Values estimated by a neural network for materials that may not exist (not simulated directly):

We ran ML-r²SCAN+rVV10 on glassy ZrN$_{1.333}$ (remark: a learned potential made the glass) and found that its formation energy is -1.82 eV/atom.
When glassy Sb$_{16}$Ge$_{16}$As$_{20}$Te$_{48}$ is calculated with ML-r²SCAN+rVV10 (remark: a learned potential made the glass), the density is 5.52 g/cm³.
We ran ML-r2SCAN meta-GGA on Ga$_{7}$Ge$_{4}$BO$_{20}$ (No. 174) and found that its formation energy is -1.96 eV per atom.
We ran ML-r2SCAN meta-GGA on the (110) surface plane of AuNi$_{2}$MnSe$_{4}$ (No. 121) and found that its surface energy is 0.41 J/m².
When Pnnm CaBr2(110) on P63mc InN(10-10), fit 2 is calculated with ML-r²SCAN+rVV10 (remark: this method failed a lab check), the work of separation is 0.66 J/m².
We ran ML-r²SCAN+rVV10 on a learned potential's paths on vacancy-mediated sulfur self-diffusion in MgS (magnesium sulphide) (No. 225) (ion charge: -2, path: the easiest) and found that its migration barrier is 1.79 eV.
When Pm-3m TiRu(100) on an I-42d CuInTe$_{2}$(001) substrate is calculated with ML-r²SCAN+rVV10 with HSE06 band edges (remark: this method failed a lab check), the electron barrier is 0.56 eV.
When dilute-limit Y incorporation in Rh (metallic rhodium) (No. 225) is calculated with ML-r2SCAN meta-GGA, the heat of solution from its element is -1.12 eV.
We ran ML-r2SCAN meta-GGA on a neutral oxygen vacancy defect (Vac$_\text{O}$) in Y$_{16}$MnGa$_{15}$O$_{48}$ (No. 1) (O-rich) and found that its formation energy is 4.40 eV.
When the interface between Co(0001) and fluorite-structured ThO$_{2}$(110) is calculated with ML-r²SCAN+rVV10 with HSE06 band edges, the electron barrier is 2.95 eV.
We ran ML-r2SCAN meta-GGA on Ba$_{5}$Ge$_{3}$Te (No. 140) and found that its shear modulus is 17.4 GPa.
We ran ML-r²SCAN+rVV10 with HSE06 band edges on C2/m CuNbO3(110) on C2/c Y2SiO5(10-1) and found that its valence offset (film less substrate) is 2.04 eV.
When glassy Bi$_{58}$Se$_{33}$Te$_{9}$ is calculated with ML-r²SCAN+rVV10 (remark: a learned potential made the glass), the density is 7.10 g/cm³.
We ran ML-r²SCAN+rVV10 with HSE06 band edges on Cmcm LaRh(010) on an I-42d MgSiAs$_{2}$(100) substrate (remark: this method failed a lab check) and found that its electron barrier is 0.71 eV.
When Mn$_{3}$Mo$_{2}$Si$_{3}$O$_{12}$ (No. 230) is calculated with ML-PBEsol+U, the static dielectric constant is 15.6.
When Ta$_{7}$Al$_{2}$Sb$_{7}$O$_{31}$ (No. 14) is calculated with ML-r2SCAN meta-GGA, the static dielectric constant is 38.9.
When Ca$_{2}$GaAsSe$_{5}$ (No. 36) (at 300 K) is calculated with ML-r²SCAN+rVV10, the isotopically pure lattice thermal conductivity is 1.23 W/(m K).
We ran ML-r²SCAN+rVV10 on Pa-3 PdSb$_{2}$(100) on I4/mmm MoSi$_{2}$(110) (remark: this method failed a lab check) and found that its work of separation is 1.80 J/m².
When Ag$_{3}$HgOF$_{9}$ (No. 1) is calculated with ML-r2SCAN meta-GGA, the electron effective mass is 3.6 electron masses.
We ran ML-r²SCAN+U on CaRuTeO$_{6}$ (No. 2) and found that its hole mass is 5.7 m_e.
When dilute-limit Al incorporation in La (lanthanum metal) (No. 194) is calculated with ML-r2SCAN meta-GGA, the heat of solution from its element is -0.65 eV.
We ran ML-r2SCAN meta-GGA on BaSc$_{7}$Cu$_{3}$Ni$_{5}$ (No. 215) and found that its plasma frequency is 2.93 eV.
When Sr$_{2}$PtH$_{6}$ (No. 64) is calculated with ML-r2SCAN meta-GGA, the formation energy is -0.64 eV per atom.
When 1L MoSe$_{2}$/Cu(100) is calculated with ML-r²SCAN+rVV10, the unrelaxed work of separation is 0.99 J/m².